Ba3Zn2Bi4 (C2/m) was studied in ML-r²SCAN+rVV10, where its interband ε2 at 5 eV equals 6.42.

Within ML-r²SCAN, Y2Ni3Zn5 (Ibam) is found to have an elastic constant C44 of 42.3 GPa.

Within ML-r²SCAN+rVV10, LuInN2 (R-3m) is found to have an energy spacing of the two uppermost valence bands of 0.003 eV.

Within ML-r²SCAN, Mg5Ag6 (Immm) is found to have a spectral position of the reflectivity minimum of 584 nm.